a-Al–Y–Hf–O (28.9 at.% Al, 8.3 at.% Y, 2.4 at.% Hf and 60.5 at.% O) | ML-r2SCAN+rVV10 (remark: a learned potential made the glass) | Young's modulus of elasticity 139 GPa
amorphous Si75Sn25 oxide | ML-r2SCAN+rVV10 (remark: a learned potential made the glass) | Young's modulus of elasticity 68 GPa
amorphous Sb25Si32Ge17Te26 | ML-r2SCAN+rVV10 (remark: a learned potential made the glass) | Young's modulus of elasticity 41.2 GPa
a-Ta–La–Zr–O (14 at.% Ta, 13.6 at.% La, 5.7 at.% Zr and 66.7 at.% O) | ML-r2SCAN+rVV10 (remark: a learned potential made the glass) | Young's modulus of elasticity 93 GPa
a-La–Ba–O–N (36.7 at.% La, 8 at.% Ba, 39.8 at.% O and 15.5 at.% N) | ML-r2SCAN+rVV10 (remark: a learned potential made the glass) | Young's modulus of elasticity 59 GPa
amorphous N46Ni43H11 at 2.571 g/cm³ | ML-r2SCAN+rVV10 (remark: a learned potential made the glass) | Young's modulus of elasticity 164 GPa
a-Al–Zn–O (22.6 at.% Al, 21.7 at.% Zn and 55.7 at.% O) | ML-r2SCAN+rVV10 (remark: a learned potential made the glass) | Young's modulus of elasticity 114 GPa
TiZr metallic glass (atomic ratio Ti:Zr = 79:21) | ML-DFT (r2SCAN) (remark: a learned potential made the glass; the modulus is about 15% above a fully relaxed glass's) | Young's modulus of elasticity 79 GPa
a-Ti–Ta–Lu–O (23.5 at.% Ti, 5.6 at.% Ta, 4 at.% Lu and 66.9 at.% O) | ML-r2SCAN+rVV10 (remark: a learned potential made the glass) | Young's modulus of elasticity 116 GPa
amorphous N78Lu22 oxide | ML-r2SCAN+rVV10 (remark: a learned potential made the glass) | Young's modulus of elasticity 44.6 GPa
amorphous Ba53Pb38Te9 oxide | ML-r2SCAN+rVV10 (remark: a learned potential made the glass) | Young's modulus of elasticity 30.9 GPa
a-GeTe (atomic ratio Ge:Te = 52:48) | ML-r2SCAN+rVV10 (remark: a learned potential made the glass) | Young's modulus of elasticity 31.3 GPa
amorphous Mg60Ta40 oxide | ML-r2SCAN+rVV10 (remark: a learned potential made the glass) | Young's modulus of elasticity 117 GPa
amorphous C68B22N7Si3 at 2.937 g/cm³ | ML-r2SCAN+rVV10 (remark: a learned potential made the glass) | Young's modulus of elasticity 507 GPa
FeZrNi metallic glass (atomic ratio Fe:Zr:Ni = 74:14:12) | ML-DFT (r2SCAN) (remark: a learned potential made the glass; the modulus is about 15% above a fully relaxed glass's) | Young's modulus of elasticity 128 GPa
amorphous Fe44B29Co14Zr13 | ML-DFT (r2SCAN) (remark: a learned potential made the glass; the modulus is about 15% above a fully relaxed glass's) | Young's modulus of elasticity 175 GPa
CoFeZr metallic glass (atomic ratio Co:Fe:Zr = 76:15:9) | ML-DFT (r2SCAN) (remark: a learned potential made the glass; the modulus is about 15% above a fully relaxed glass's) | Young's modulus of elasticity 149 GPa
a-Al–Zr–Hf–O (24.3 at.% Al, 11.2 at.% Zr, 1.9 at.% Hf and 62.6 at.% O) | ML-r2SCAN+rVV10 (remark: a learned potential made the glass) | Young's modulus of elasticity 150 GPa
amorphous Fe79P17W4 | ML-DFT (r2SCAN) (remark: a learned potential made the glass; the modulus is about 15% above a fully relaxed glass's) | Young's modulus of elasticity 150 GPa
a-C:H (39 at.% C and 61 at.% H, mass density 2.033 g cm⁻³) | ML-r2SCAN+rVV10 (remark: a learned potential made the glass) | Young's modulus of elasticity 172 GPa
a-Nb–La–Al–O (14.4 at.% Nb, 14 at.% La, 5.8 at.% Al and 65.8 at.% O) | ML-r2SCAN+rVV10 (remark: a learned potential made the glass) | Young's modulus of elasticity 83 GPa
a-Al–Y–Ta–Mg–O (29.1 at.% Al, 5.5 at.% Y, 2.8 at.% Ta, 2 at.% Mg and 60.7 at.% O) | ML-r2SCAN+rVV10 (remark: a learned potential made the glass) | Young's modulus of elasticity 140 GPa
amorphous La71Nb19Ca6Al4 oxide | ML-r2SCAN+rVV10 (remark: a learned potential made the glass) | Young's modulus of elasticity 80 GPa
a-Al–La–O (21.6 at.% Al, 18.4 at.% La and 60 at.% O) | ML-r2SCAN+rVV10 (remark: a learned potential made the glass) | Young's modulus of elasticity 96 GPa
a-Zr–Al–La–Nb–O (15.1 at.% Zr, 10.8 at.% Al, 7.6 at.% La, 2.5 at.% Nb and 64 at.% O) | ML-r2SCAN+rVV10 (remark: a learned potential made the glass) | Young's modulus of elasticity 118 GPa
a-Te–W–Nb–O (21.2 at.% Te, 6.4 at.% W, 3.1 at.% Nb and 69.3 at.% O) | ML-r2SCAN+rVV10 (remark: a learned potential made the glass) | Young's modulus of elasticity 49.6 GPa
a-Nb–Zr–Si–O (14.8 at.% Nb, 13.3 at.% Zr, 2.8 at.% Si and 69.1 at.% O) | ML-r2SCAN+rVV10 (remark: a learned potential made the glass) | Young's modulus of elasticity 95 GPa
a-GeAsSeS (atomic ratio Ge:As:Se:S = 14:11:67:8) | ML-r2SCAN+rVV10 (remark: a learned potential made the glass) | Young's modulus of elasticity 12.9 GPa
a-P–Al–O–N (25.3 at.% P, 7.1 at.% Al, 54.7 at.% O and 12.8 at.% N) | ML-r2SCAN+rVV10 (remark: a learned potential made the glass) | Young's modulus of elasticity 80 GPa
a-Al–Ta–O–N (31.1 at.% Al, 6.8 at.% Ta, 59 at.% O and 3.1 at.% N) | ML-r2SCAN+rVV10 (remark: a learned potential made the glass) | Young's modulus of elasticity 152 GPa
a-Ga–In–Zn–Sn–O (12.9 at.% Ga, 12 at.% In, 8 at.% Zn, 7.2 at.% Sn and 59.8 at.% O) | ML-r2SCAN+rVV10 (remark: a learned potential made the glass) | Young's modulus of elasticity 111 GPa
a-Nb–Bi–Hf–O (13.7 at.% Nb, 9.8 at.% Bi, 9.2 at.% Hf and 67.3 at.% O) | ML-r2SCAN+rVV10 (remark: a learned potential made the glass) | Young's modulus of elasticity 78 GPa